{"compound": "AlAuMgLa", "space_group": "F-43m", "method": "ML-r²SCAN", "bulk modulus [GPa]": 67}
{"compound": "NbTl₃S₄", "space_group": "P-43m", "system": "Nb_Tl", "method": "ML-HSE", "remark": "further charges may be stable", "transition level above valence band (0/-1) [eV]": 2.46}
{"compound": "cubic NiAl(110) deposited on orthorhombic YAlO₃(100)", "method": "ML-r2SCAN+rVV10", "remark": "this method failed a lab check", "work of separation [J/m²]": 1.42}
{"compound": "TlUSiO₆H", "space_group": "P2₁", "method": "ML-r²SCAN", "mean electron effective mass [electron masses]": 35}
{"compound": "film of VSi on a-HfO₂, with 7 O/nm² at the interface", "method": "ML-r²SCAN", "remark": "a learned potential made the glass", "unrelaxed work of separation [J/m²]": 2.88}
{"compound": "interface of YInO₃ with SrSnO₃ grown on PbHfO₃(001)", "method": "an ML model of a dielectric-dependent hybrid + spin-orbit coupling", "remark": "this method failed a lab check", "hole barrier from the first layer into the second [eV]": 0.75}
{"compound": "Ni₂ThP₂(001)", "space_group": "P4/nmm", "method": "an ML model of the study of adsorption in HSE06 (starting from r2SCAN's structures)", "adsorption energy of F by HSE06 [eV]": -1.93}
{"compound": "TiMgN₂(110)", "space_group": "I-42d", "system": "from the bulk band edges", "method": "ML-r²SCAN", "ionization potential [eV]": 4.73}
{"compound": "film of Al₃Sr on a-Al₂O₃", "method": "ML-r²SCAN", "remark": "a learned potential made the glass", "unrelaxed work of separation [J/m²]": 1.55}
{"compound": "interface of AlSb₀.₃₇₅As₀.₆₂₅ with In₀.₅₆₂₅Ga₀.₄₃₇₅As₀.₁₂₅P₀.₈₇₅ grown on GaAs(001)", "method": "ML-HSE06 + spin-orbit coupling", "remark": "this method failed a lab check", "electron barrier from the first layer into the second [eV]": -0.03}
{"compound": "V₂C/Si(001)", "method": "ML-r²SCAN", "interface energy [J/m²]": 1.53}
{"compound": "Ca₉Ba₃N₈(40-41)", "space_group": "R-3", "method": "ML-r2SCAN+U", "ionization potential [eV]": 2.07}
{"compound": "CuTa₄Si", "space_group": "I422", "system": "Cu vacancy migration, path: the easiest", "method": "ML-r2SCAN on a learned potential's paths", "migration barrier [eV]": 1.74}
{"compound": "MgBaRb₂H₆", "space_group": "Fm-3m", "method": "ML-HSE", "estimated band gap [eV]": 3.46}
{"compound": "Rb6MgBr8", "space_group": "Fm-3m", "method": "ML-r2SCAN+rVV10", "estimated band gap [eV]": 4.49}
{"compound": "amorphous Ni73Ta22P5", "method": "ML-r²SCAN", "remark": "a learned potential made the glass", "density [g/cm³]": 11.54}
{"compound": "VMgB₄", "space_group": "Immm", "method": "ML-r²SCAN", "estimated band gap [eV]": 0.00}
{"compound": "U₂Rb₅S₄FCl₈", "space_group": "C2", "system": "neutral V_Cl, Cl-rich", "method": "ML-r2SCAN+rVV10", "formation energy [eV]": 2.95}
{"compound": "Al2Ga6Fe4Cu7", "space_group": "R3", "method": "ML-r²SCAN", "bulk modulus [GPa]": 125}
{"compound": "Zr₂Re₄La₃(10-10)", "space_group": "P-3m1", "method": "ML-r2SCAN+rVV10", "surface energy [J/m²]": 1.47}
{"compound": "cubic Si(111) deposited on trigonal AlPO₄(0001)", "method": "ML-r2SCAN+rVV10", "remark": "this method failed a lab check", "work of separation [J/m²]": 1.79}
{"compound": "Sn₂Pd₆O", "space_group": "P4/mnc", "method": "ML-r²SCAN", "shear modulus [GPa]": 40.6}
{"compound": "Tl4AgNb3O14", "space_group": "R-3m", "method": "ML-r²SCAN", "remark": "without LO-TO splitting", "highest zone-center phonon frequency [cm⁻¹]": 800}
{"compound": "Mn₃SiPt₂(110)", "space_group": "Pna2₁", "method": "ML-GGA-PBEsol", "surface energy [J/m²]": 1.98}